Estimated by a model fitted to DFT

Within ML-estimated r²SCAN+rVV10, a film of Cmcm Nb2B3(010) on P63/mmc Tc(10-10) is found to have a work of separation of 4.71 J/m².